# Approximate values from a learned model for real and hypothetical materials (not calculations)

When the a-SiO2/a-HfO2 interface with Eu–La oxide interlayer (cation ratio 75:25) is calculated with ML-r2SCAN meta-GGA (remark: a learned potential made the glass; this method failed a lab check; the HfO2 is largely crystalline), the ΔV_th is -0.46 V.